Machine-learning estimates, not calculations

formula, symmetry, system, theory, remark, result
4H-SiC, P63mc, Cl on C's site next to Cl on C's site, ML-estimated HSE06 hybrid DFT, -, "pairing energy (p-type limit, EF = Ev, positive = bound) -3.21 eV"
baddeleyite-type HfO2, -, Hf–Na defect pair (Hf_{i}–Na_{Hf}), ML-HSE06 hybrid DFT, shallow levels aren't counted, (1+/0) charge transition level above the VBM 4.14 eV
Al2O3, R-3c, "Bi migration by the interstitial mechanism, corundum, charge -1", ML-estimated r2SCAN meta-GGA, -, migration barrier 1.3 eV
ordered Hf0.5Zr0.5O2, No. 7, "Si–In defect pair (Si_{Zr}–In_{Hf}), chemically ordered alloy", estimated HSE06 hybrid DFT, -, "pairing energy ((In_{Hf}-Si_{Zr})^1- formed from In_{Hf}^1- + Si_{Zr}^0, positive = bound) 0.33 eV"